Surrogate-model predictions

ML-r2SCAN+rVV10 gives MAX-phase Zr₂InN(0001) on top of cubic Si(111) (remark: this method failed a lab check: work of separation) a work of interfacial separation of 3.62 J m⁻².
ML-r2SCAN+rVV10 gives VB(101) with a Cr(110) overlayer (remark: this method has passed no lab check, and failed one on pairs that react) a work of separation (WoS) of 4.41 J m⁻².